# Predictions of a model fitted to DFT for known or invented materials

According to ML-r²SCAN, Ba2PdMg7 [P-4m2] has a DOS(EF) of 0.661 per eV per atom.

According to ML-r²SCAN, HfCoPdAl [F-43m] has a DOS(EF) of 0.315 per eV per atom.